# Neural-network predictions for real and hypothetical materials

ML-DFT (r2SCAN) run on CN (space group F-43m), point defect Va(N)^{0}, μ_N at the N-rich limit finished: formation enthalpy = 4.1 eV
ML-hybrid DFT (HSE06) run on CuMgSi2O6 (space group C2/c) finished: estimated electronic band gap = 3.9 eV
ML-r2SCAN and r2SCAN+rVV10 run on KLaGeS4 (space group P2_1) finished: static dielectric constant κ = 10
ML-r2SCAN with HSE06 band edges run on Ag3In/SiGe (110) Schottky junction (remark: this method failed a lab check) finished: Schottky barrier height for electrons = 0.8 eV
ML-hybrid DFT (HSE06) run on melt-quenched amorphous Te59Ge23Si18 (remark: a learned potential made the glass) finished: estimated band gap (tail states excluded) = 1.5 eV
ML-DFT (PBEsol) run on Y2Mn3Si (space group R-3m), (10-17) surface finished: specific surface energy = 1.7 J m⁻²
ML-DFT (r2SCAN) run on Rh2TiSi (space group I4/mmm), point defect Va(Rh)^{0}, μ_Rh at the Rh-rich limit finished: formation enthalpy = 2.0 eV
ML-hybrid DFT (HSE06) run on TlSmS2 (space group R-3m) finished: ε∞ = 6.5
an ML model of a learned potential run on melt-quenched amorphous SrO-SiO2-MgO (29 mol% SiO2 and 27 mol% MgO, balance SrO) finished: ρ_mass = 3.7 g cm⁻³
ML-r2SCAN with HSE06 band edges run on ScPd on ZnS(001) (remark: this method failed a lab check) finished: Schottky barrier height for electrons = 0.8 eV
an ML model of the study of adsorption in HSE06 (starting from r2SCAN+rVV10's structures) run on W2Mo5Cr (space group P2/m), (100)-oriented surface finished: energy of sulfur adsorption with the Heyd–Scuseria–Ernzerhof (HSE06) functional = -3.1 eV
ML-DFT (r2SCAN) run on Al4GaAg8Sb3Te16 (space group I-42m), interchange of one Al atom and one Te atom, charge: 0 finished: ΔE for site exchange of a nearby atom pair = 2.6 eV
ML-r2SCAN+rVV10 run on Cd2OS (space group P3m1) finished: Tr(κL)/3 of the isotopically pure material at room temperature (BTE, r2SCAN functional) = 6 W/m·K
ML-r2SCAN with HSE06 band edges run on Bi2Cu2O5 (space group C2/m), point defect O(Bi) (remark: further charges may be stable) finished: ε(0/−1) − Ev = 0.9 eV
ML-DFT (r2SCAN) run on amorphous SiO2/HfO2 with an oxide layer of 75% Gd and 25% V (remark: a learned potential made the glass; this method failed a lab check; the HfO2 is largely crystalline) finished: threshold voltage shift = -0.34 V
ML-DFT (r2SCAN) run on Zn4NiSe5 (space group P1) finished: CBM effective mass = 4 mₑ
ML-r2SCAN+rVV10 run on NaLiMgSiSe4 (space group I-4), (001) surface finished: specific surface energy = 0.6 J m⁻²
an ML model of a dielectric-dependent hybrid + SOC run on interface of LaSc0.75Al0.25O3 with KSb0.5Nb0.5O3 on a (001) LaScO3 substrate (remark: this method failed a lab check) finished: valence band discontinuity ΔEv (positive if higher in LaAl0.25Sc0.75O3) = 0.1 eV
ML-r2SCAN+rVV10 with HSE06 band edges run on Pnnm CaBr2(110) on P42/mnm TiO2(110) finished: valence band discontinuity ΔEv (positive if higher in CaBr2) = 0.8 eV
an ML model of a dielectric-dependent hybrid + SOC run on interface of LaIn0.75Ga0.25O3 with LaSc0.75Al0.25O3 on a (001) Sr0.5Pb0.5Zr0.25Ti0.75O3 substrate (remark: this method failed a lab check) finished: conduction band discontinuity ΔEc (positive if higher in LaAl0.25Sc0.75O3) = 1.1 eV
ML-r2SCAN+rVV10 run on melt-quenched amorphous Al2O3/Ta2O5-doped SiO2 (5.9 mol% Al2O3 and 2.2 mol% Ta2O5) (remark: a learned potential made the glass) finished: formation energy per atom = -3.0 eV atom⁻¹
ML-r2SCAN+rVV10 run on Y (space group R-3m), isolated Hf solute atom finished: enthalpy of solution from the pure element = 0.7 eV
ML-DFT (r2SCAN) run on Sr2MgSe3 (space group Immm) finished: ε∞ = 5.2
ML-DFT (r2SCAN) run on Se in Ru at 900 K finished: free energy change per solute atom on segregation from the bulk to grain boundaries = -1.2 eV